Neural-network predictions for real and hypothetical materials (not simulated directly).

W₇V₂N₁₀ [Pmm2, orthorhombic] by ML-r²SCAN → formation energy per atom -0.69 eV atom⁻¹
TaSm₈BTe₇S [Fm-3m, cubic] by ML-r²SCAN+rVV10 → formation energy per atom -1.48 eV atom⁻¹